Machine-learning estimates, not calculations

formula, method, remark, result
cubic ZnSe(100) covered by L21 Co2FeAl(100), surrogate r2SCAN+rVV10, this method failed a lab check: work of separation, work of interfacial separation 2 J/m^2
I4/mcm W5Si3(110) on Aea2 Si2CN4(100), surrogate r2SCAN+rVV10, this method failed a lab check: work of separation, work of interfacial separation 2.4 J/m^2
monoclinic Cu2SiS3(010) covered by cubic Cs2PtCl6(110), surrogate r2SCAN+rVV10, -, work of interfacial separation 0.4 J/m^2
orthorhombic SrSn(010) covered by delafossite PtCoO2(01-12), surrogate r2SCAN+rVV10, -, work of interfacial separation 1.5 J/m^2
rhombohedral InSe(0001) covered by cubic RbI(110), surrogate r2SCAN+rVV10, -, work of interfacial separation 0.2 J/m^2
Heusler Co2FeSi(111) covered by cubic ScAl3(100), surrogate r2SCAN+rVV10, -, work of interfacial separation 4.6 J/m^2
hexagonal Na3As(0001) covered by trigonal ZrS2(0001), surrogate r2SCAN+rVV10, -, work of interfacial separation 0.6 J/m^2
NiAl(110) on NiGe(210) (MnP structure), surrogate r2SCAN+rVV10, "this method has passed no lab check, and failed one on pairs that react", work of separation (WoS) 2.3 J/m^2
Pbca HfO2(001) on Fm-3m SrSe(100), surrogate r2SCAN+rVV10, -, work of interfacial separation 0.9 J/m^2
Ca(111)/ZrN(001) interface, surrogate r2SCAN+rVV10, "this method has passed no lab check, and failed one on pairs that react", work of separation (WoS) 1.4 J/m^2
P-62m Pd2Ge(10-10) on Fm-3m PaN(100), surrogate r2SCAN+rVV10, -, work of interfacial separation 3.1 J/m^2
Cu3Au(111)/PdSi(011) interface, surrogate r2SCAN+rVV10, "this method has passed no lab check, and failed one on pairs that react", work of separation (WoS) 2.7 J/m^2
orthorhombic VB(001) covered by B2 HoRh(110), surrogate r2SCAN+rVV10, -, work of interfacial separation 3.9 J/m^2
orthorhombic CaBr2(010) covered by marcasite-type OsSb2(101), surrogate r2SCAN+rVV10, -, work of interfacial separation 0.4 J/m^2
K(110)/ε-TaN-structured TaN(10−11) interface, surrogate r2SCAN+rVV10, "this method has passed no lab check, and failed one on pairs that react", work of separation (WoS) 1.1 J/m^2
orthorhombic Fe3Al2Si4(010) covered by orthorhombic Ni2Ge(001), surrogate r2SCAN+rVV10, -, work of interfacial separation 4.5 J/m^2
cubic RbF(100) covered by tetragonal Rb2HgO2(001), surrogate r2SCAN+rVV10, -, work of interfacial separation 0.4 J/m^2
TiSi2(021) [Cmcm] covered by WC-type ZrTe(11-20), surrogate r2SCAN+rVV10, -, work of interfacial separation 1.6 J/m^2
cubic PbSe(100) covered by bcc Cs(110), surrogate r2SCAN+rVV10, this method failed a lab check: work of separation, work of interfacial separation 0.5 J/m^2
cubic ZnS(100) covered by α-B6O(01-12), surrogate r2SCAN+rVV10, -, work of interfacial separation 2.5 J/m^2
tetragonal GeO2(100) covered by tetragonal Hf5Te4(110), surrogate r2SCAN+rVV10, this method failed a lab check: work of separation, work of interfacial separation 1.2 J/m^2
P6222 NbSi2(10-10) on C2/m Sc2Si2O7(010), surrogate r2SCAN+rVV10, this method failed a lab check: work of separation, work of interfacial separation 1.7 J/m^2
hcp Os(10-11) covered by fcc Al(110), surrogate r2SCAN+rVV10, -, work of interfacial separation 4.6 J/m^2
orthorhombic Al2TiO5(010) covered by orthorhombic antiperovskite Sr3SiO(100), surrogate r2SCAN+rVV10, -, work of interfacial separation 1.2 J/m^2